{"compound": "Pd2Rh", "space_group": "I4/mmm", "system": "(001) surface", "method": "ML-r²SCAN", "surface energy γ [J m⁻²]": 1.82}
{"compound": "CaB2C2(101) surface", "space_group": "I4/mcm, no. 140", "method": "ML-r²SCAN", "surface energy γ [J m⁻²]": 1.52}